Estimated by a model fitted to DFT

ML-estimated HSE predicts that the Ag–As complex (Ag_C–As_C) in carbon (#227) has an E_bind ((Ag_C-As_C)⁻¹ formed from Ag_C⁻² + As_C⁺¹, energy released on pairing) of 3.22 eV.
ML-predicted HSE gives a vacancy of N next to interstitial Ga in wurtzite GaN (P63mc) an E_bind (E_F at midgap, energy released on pairing) of 1.31 eV.
ML-HSE predicts that Mn on Zr's site next to Ti on Zr's site in monoclinic ZrO2 (P21/c) has an E_bind (neutral defects, energy released on pairing) of 0.11 eV.
surrogate HSE predicts that the B–Cu complex (B_Hf–Cuᵢ) in monoclinic hafnium oxide (#14) has an E_bind ((B_Hf-Cuᵢ)⁺² formed from B_Hf⁰ + Cuᵢ⁺², energy released on pairing) of 1.98 eV.